ML estimates for materials that may not exist (not calculations)

an ML model of a dielectric-dependent hybrid + SOC run on PbTi0.5Ge0.5O3/KTaO3 on Sr0.5Pb0.5SnO3(001) (remark: this method failed a lab check) finished: valence band offset (PbTi0.5Ge0.5O3 relative to KTaO3) = 0.8 eV
an ML model of a dielectric-dependent hybrid + SOC run on interface of LaScO3 with CaSnO3, pseudomorphic on PrScO3(001) (remark: this method failed a lab check) finished: conduction band offset (CaSnO3 relative to LaScO3) = -2.3 eV
an ML model of the study of a defect (r2SCAN+rVV10, against HSE06's band edges, with one trapped carrier's self-interaction removed) run on Mg4Te3Se (P-43m), N substituting for Te (remark: further charges may be stable) finished: defect formation energy at mid-gap under the most favorable growth conditions = 1.4 eV
ML-r2SCAN on a learned potential's paths run on LuTe (Fm-3m), Te migration by the interstitial mechanism, path: the easiest finished: migration energy = 0.2 eV
ML-r2SCAN+rVV10 run on Hf28Al5.4Si2.5O53.8N10.2 glass (remark: a learned potential made the glass) finished: energy of formation = -3.3 eV atom⁻¹
an ML model of a learned potential run on Sb-Te-Ge-Ga glass (26 at.% Te, 21 at.% Ge and 7 at.% Ga, balance Sb) finished: volumetric mass density = 5.7 g cm⁻³
ML-r2SCAN+U run on SrCa6Y6Cr2O22 (C2/c) finished: elastic shear modulus = 53 GPa
ML-r²SCAN run on Al2TiC3 (C2/m) finished: predicted energy band gap = 0.0 eV
ML-r²SCAN run on Mg2Al3Ir (P-1) finished: plasma frequency ωp = 4.0 eV
ML-r²SCAN run on Ag (P63/mmc), dilute Mn solute finished: dissolution energy from the elemental solute = 0.2 eV
ML-r²SCAN run on Ti2RhGe6 (C222) finished: incompressibility = 131 GPa
ML-HSE06 run on HgCdSeS (P-3), C substituting for Se (remark: further charges may be stable) finished: (0/-) thermodynamic transition level above the valence band edge = 0.9 eV